Estimated by a model fitted to DFT

Calculations on Si-site Al neighboring an interstitial Fe atom (Al_Si–Fe_i) in 4H-SiC with ML-DFT-HSE06 (remark: shallow levels aren't counted) yield a transition level below conduction band (0/-1) of 0.42 eV.
Calculations on O-site Cl neighboring O-site S (ClO–SO) in α-Al2O3 with ML-predicted DFT-HSE06 yield a binding energy (positive if they attract) (Cl_O(-1) + S_O(0) → Cl_O–S_O(-1)) of 0.64 eV.
Calculations on Hf-site Ti neighboring an interstitial Cu atom (Ti_Hf–Cu_i) in m-HfO2 with ML-predicted DFT-HSE06 (remark: shallow levels aren't counted) yield a transition level above valence band (-2/-3) of 5.66 eV.
With ML-DFT-HSE06, we obtain for N at a substitutional site neighboring an interstitial Fe atom (N_Si–Fe_i) in Si a binding energy (positive if they attract) (N_Si(0) + Fe_i(0) → N_Si–Fe_i(0)) of 1.31 eV.